About these data: all values are estimated by a machine-learned model of the named method and are neither calculated nor measured. Some random noise has been added.

If you need the interstitial trapping energy (energy before capture minus energy after, neutral charge states throughout) for one Sc atom in an interstitial position bound to a cluster of two N substituted next to a vacancy in diamond cubic silicon (Fd-3m), estimated HSE06 hybrid DFT gives 3.60 eV.
For the interface between iridium (001) and titanium dioxide (100) (rutile structure) containing 11.1 Cl atoms per square nanometre (remark: this method failed a lab check: a work of adhesion's change between two substrates), the estimated r2SCAN+rVV10 relaxed film-substrate work of separation is 0.44 J m-2.
[estimated HSE06 hybrid DFT] The binding energy (positive if they attract) (between neutral defects) for a beryllium–strontium defect pair (Be<sub>Si</sub>–Sr<sub>Si</sub>) in diamond cubic Si is about 2.39 eV.
For the chromium (110)/yttrium oxide (110) (bixbyite type) interface after the addition of Al at a coverage of 0.92 ML (remark: this method failed a lab check: a work of adhesion's change between two substrates), estimated r2SCAN+rVV10 gives the relaxed separation energy per unit area as 1.3 J m-2.
The estimated r2SCAN meta-GGA relaxed work of separation (cost per unit area of detaching the film, with the impurity on the more favourable face) for tungsten (110) on aluminum fluoride (01-12) (rhombohedral trifluoride type) with B at a coverage of 1/3 ML trapped beneath the film (remark: not checked against measurements) is 0.20 J m-2.
Within the estimated HSE06 hybrid DFT approximation, the Eb (positive means attraction) for neutral defects for Mn incorporated on the Sc sublattice adjacent to S in an interstitial position in cubic scandia takes the value 2.20 eV.
The entry for nickel germanide (210) (MnP type) covered first with 5.0 atoms/nm² of Ti and then with titanium nitride (001) (remark: not checked against measurements) records the estimated r2SCAN meta-GGA relaxed adhesion energy (work per area to split the interface, minimized over which surface keeps the impurity) as 1.4 J m-2.
If estimated HSE06 hybrid DFT is used for the Zn_W-Ga_W associate in 2H-tungsten diselenide (No. 194), the resulting complex binding energy for neutral pair from neutral constituents (isolated defects minus complex) is about 1.03 eV.
With the estimated r2SCAN+rVV10 functional, the interfacial work of separation for the silver (001)-on-PtCoO2 (01-12) (delafossite type) interface carrying 3.5 C atoms per square nanometre (remark: this method has passed no lab check, and failed one on pairs that react) works out to 1.6 J m-2.
Result for the MgSb2V complex in diamond-cubic Ge (remark: all defects neutral), estimated HSE06 hybrid DFT level, total vacancy-dopant binding energy: 4.92 eV.
As for platinum (001) on PdCoO2 (01-12) (delafossite type) with Al at 0.44 monolayer coverage trapped beneath the film (remark: not checked against measurements), the relaxed separation energy per unit area with estimated r2SCAN meta-GGA comes out at about 2.2 J m-2.
We consider a single AsV defect in diamond-cubic Ge with a single Cr interstitial attached, for which the estimated HSE06 hybrid DFT incremental binding energy (separate cluster and interstitial minus the combined complex, all neutral) is about 3.7 eV.
Modelling an interstitial Zn atom neighboring an Al dopant on a Ge site in zinc-blende SiGe (modeled as an ordered alloy) with estimated HSE06 hybrid DFT, one finds that the E$_{b}$ for neutral pair from neutral constituents (positive = bound) is 1.33 eV.
The estimated r2SCAN meta-GGA functional places the relaxed separation work for the antimony (0001)/ditungsten carbide (111) (ζ-Fe2N type) junction incorporating H at 1.80 monolayer coverage (remark: not checked against measurements) at 0.1 J m-2.
For substitutional Sn on the Si site at the buried interface of YGa2 (relaxed from COD 1523117)-covered silicon (001) (remark: an idealized interface), the estimated r2SCAN meta-GGA interfacial dopant segregation energy is -0.52 eV.
Q: What is the estimated HSE06 hybrid DFT binding energy of the complex for neutral pair from neutral constituents (positive = bound) for a Ba–vacancy defect pair (Ba(Zn)–V(Zn)) in SeZn? A: 1.1 eV.
